ML estimates for possibly hypothetical materials:

With ML-r²SCAN shifted to the HSE06 gap, we obtain for monoclinic LiNaSc2O4 [C2] an efficiency of an ideal solar cell 0.5 μm thick by direct absorption of 0.0 %.
With ML-r²SCAN shifted to the HSE06 gap, we obtain for RbSr2LaO5 [Pbam] an efficiency of an ideal solar cell 0.5 μm thick by direct absorption of 0.0 %.
With ML-r²SCAN shifted to the HSE06 gap, we obtain for BaCuF5 [P21/c] an efficiency of an ideal solar cell 0.5 μm thick by direct absorption of 1.2 %.
Calculations on monoclinic BaCaYBiO6 [Pc] with ML-r²SCAN shifted to the HSE06 gap yield an efficiency of an ideal solar cell 0.5 μm thick by direct absorption of 0.0 %.
With ML-r²SCAN shifted to the HSE06 gap, we obtain for triclinic LiCu3ZnSi2S7 [P1] an efficiency of an ideal solar cell 0.5 μm thick by direct absorption of 2.7 %.
With ML-r²SCAN+rVV10 shifted to the HSE06 gap, we obtain for monoclinic CuSbO2At [P21] an efficiency of an ideal solar cell 0.5 μm thick by direct absorption of 25.4 %.
Calculations on monoclinic Mg3V2FeMoO12 [Cm] with ML-r²SCAN+U shifted to the HSE06 gap yield an efficiency of an ideal solar cell 0.5 μm thick by direct absorption of 14.7 %.
Calculations on rhombohedral CuBi2PdO6 [R3] with ML-r²SCAN shifted to the HSE06 gap yield an efficiency of an ideal solar cell 0.5 μm thick by direct absorption of 24.5 %.
Calculations on CaYAgS3 [P21/m] with ML-r²SCAN+rVV10 shifted to the HSE06 gap yield an efficiency of an ideal solar cell 0.5 μm thick by direct absorption of 10.0 %.
With ML-r²SCAN+rVV10 shifted to the HSE06 gap, we obtain for tetragonal Cs2TlVSe4 [I-42m] an efficiency of an ideal solar cell 0.5 μm thick by direct absorption of 15.3 %.
Calculations on hexagonal BaAs2O6 [P-6m2] with ML-r²SCAN shifted to the HSE06 gap + SOC yield an efficiency of an ideal solar cell 0.5 μm thick by direct absorption of 0.0 %.
Calculations on monoclinic Ba(NH2)2 [P21/c] with ML-r²SCAN shifted to the HSE06 gap yield an efficiency of an ideal solar cell 0.5 μm thick by direct absorption of 0.3 %.
With ML-r²SCAN+U shifted to the HSE06 gap, we obtain for triclinic Al6OI11 [P1] an efficiency of an ideal solar cell 0.5 μm thick by direct absorption of 3.7 %.
With ML-r²SCAN+rVV10 shifted to the HSE06 gap, we obtain for BaCaS2 [P63/mmc] an efficiency of an ideal solar cell 0.5 μm thick by direct absorption of 0.9 %.
Calculations on trigonal Cs3NaAg2H6 [P-3m1] with ML-r²SCAN shifted to the HSE06 gap yield an efficiency of an ideal solar cell 0.5 μm thick by direct absorption of 1.6 %.
Calculations on orthorhombic KCl3N2H12 [P21212] with ML-r²SCAN shifted to the HSE06 gap yield an efficiency of an ideal solar cell 0.5 μm thick by direct absorption of 0.0 %.
With ML-r²SCAN shifted to the HSE06 gap + SOC, we obtain for monoclinic BaWO3F2 [P21] an efficiency of an ideal solar cell 0.5 μm thick by direct absorption of 0.0 %.
Calculations on monoclinic C4H10LiP2O4 [C2/m] with ML-r²SCAN+rVV10 shifted to the HSE06 gap yield an efficiency of an ideal solar cell 0.5 μm thick by direct absorption of 0.0 %.
With ML-r²SCAN+rVV10 shifted to the HSE06 gap, we obtain for monoclinic K3Au2YS6 [C2/m] an efficiency of an ideal solar cell 0.5 μm thick by direct absorption of 13.6 %.
With ML-r²SCAN+U shifted to the HSE06 gap, we obtain for orthorhombic MnFeO(LaO3) [Pnma] an efficiency of an ideal solar cell 0.5 μm thick by direct absorption of 10.1 %.
With ML-r²SCAN+rVV10 shifted to the HSE06 gap, we obtain for monoclinic CdIn2Te2Se2 [C2] an efficiency of an ideal solar cell 0.5 μm thick by direct absorption of 26.5 %.
Calculations on monoclinic C5H5CaCl3N4 [P21/c] with ML-r²SCAN+rVV10 shifted to the HSE06 gap yield an efficiency of an ideal solar cell 0.5 μm thick by direct absorption of 0.0 %.
With ML-r²SCAN shifted to the HSE06 gap, we obtain for monoclinic PrGd7Ga8O24 [Cm] an efficiency of an ideal solar cell 0.5 μm thick by direct absorption of 0.0 %.
With ML-r²SCAN+rVV10 shifted to the HSE06 gap, we obtain for orthorhombic Mn2CrTeS2 [Ibam] an efficiency of an ideal solar cell 0.5 μm thick by direct absorption of 20.1 %.